Values estimated by a neural network (not simulated directly).

| Compound | Space group | Case | Theory | Remark | Result |
|---|---|---|---|---|---|
| Ba2Sr28Ca2ThCo3 | F-43m | (110) surface | ML-r2SCAN | - | specific surface energy 0.39 J/m^2 |
| amorphous La64Ge18Ni18 oxide | - | - | ML-r2SCAN+rVV10 | a learned potential made the glass | E_form -3.11 eV atom⁻¹ |
| Hf10ZrTiO24 | C2 | - | ML-r2SCAN+U and HSE06 | - | static dielectric constant κ 23.2 |
| CdZnAs4 | C2 | - | ML-HSEsol | without LO-TO splitting | highest Γ-point phonon frequency 281 cm⁻¹ |
| TaSi2(10-10) [P6422]/GeS(001) [Pnma], coincidence cell 3 | - | - | ML-r2SCAN+rVV10 with HSE06 band edges | this method failed a lab check | n-type barrier height 1.05 eV |
| monolayer phosphorene contacted by Bi(01-12) | - | - | ML-r2SCAN+rVV10 with HSE06 band edges | this method failed a lab check | n-type barrier height 0.48 eV |
| Ca2IClF2 | P4mm | - | ML-r2SCAN+rVV10 | - | effective mass of holes 1.37 m₀ |
| orthorhombic GaF4 | Fdd2 | - | ML-r2SCAN and HSE06 | - | electronic dielectric constant 2.11 |